Output of a DFT surrogate (not first-principles results).

Compound  Space group  Case  Functional  Remark  Result
(SiO2)0.6(TiO2)0.347(B2O3)0.053 glass  -  -  ML-r2SCAN+rVV10  a learned potential made the glass  Young's modulus 61 GPa
Mo (110)/monolayer TiS3  -  -  ML-r2SCAN+rVV10  -  work of separation without relaxation 5.5 J/m²
monoclinic HfIn3Rh4  P21/c  -  ML-DFT-r2SCAN  -  rigidity modulus 64 GPa
Ni3P4  Fd-3m  (110) surface  ML-DFT-r2SCAN  -  surface formation energy 1.0 J/m²
junction between Ge0.09375Si0.90625 and Ga0.3125Al0.6875P, (001) orientation, at the in-plane lattice constant of GaAs  -  -  ML-HSE06+SOC  this method failed a lab check  CBM of Al0.6875Ga0.3125P relative to Si0.90625Ge0.09375 0.3 eV
tetragonal CuGaSe4Zn2  I-42m  (101) surface, from the bulk band edges  ML-DFT-r2SCAN  -  ionisation energy 5.3 eV
(TiO2)0.747(WO3)0.2(Bi2O3)0.053 glass  -  -  ML-r2SCAN with HSE06's shift  a learned potential made the glass; this method failed a lab check  estimated E_g (Tauc) 3.9 eV
TiSe2/monolayer ZrS2  -  -  ML-r2SCAN+rVV10 with HSE06 band edges  this method failed a lab check  n-SBH 0.5 eV
monoclinic BBaF3O  P21/c  -  ML-DFT-r2SCAN  -  static ε_r 8
orthorhombic Au3GaS4  Cccm  -  ML-DFT-HSE06  -  estimated band gap 1.1 eV
amorphous SiO2/HfO2 with an oxide layer of 75% Ac and 25% Zr  -  -  ML-DFT-r2SCAN  a learned potential made the glass; this method failed a lab check; the HfO2 is largely crystalline  ΔVt -0.51 V
Ti0.54Zr0.46O0.918N0.721 glass  -  -  ML-r2SCAN+rVV10  a learned potential made the glass  ΔE_form -2.6 eV/atom